These calculated values have been blurred a little, so none is exact.

Property: bulk-to-interface segregation energy ΔE_seg (In₀.₅Al₀.₅As bulk reference); system: Ga incorporated on Al or In sites at the In₀.₅Al₀.₅As/InP(001) heterojunction interface (1.43 × 10¹⁴ atoms per square centimeter); approximate HSE06 value: about -0.05 eV.
If you need the complex binding energy for neutral defects (energy cost of separating the pair) for Ge on Ga's site next to Si on Ga's site in β-Ga2O3 (C2/m), approximate HSE06 gives 0.01 eV.
Property: bulk-to-interface segregation energy ΔE_seg (Al₀.₅Ga₀.₅As bulk reference); system: O in place of As at the interface of Al0.5Ga0.5As on GaAs(001) (0.78×10¹⁴ per cm²); approximate r²SCAN value: 0.0 eV.
The value we adopt for the approximate HSE06 bulk-to-interface segregation energy ΔE_seg (GaN bulk reference) of substitutional Se on the N site at the In₀.₂₅Ga₀.₇₅N/GaN(0001) interface (2.85 × 10¹⁴ atoms per square centimeter) is -0.5 eV.
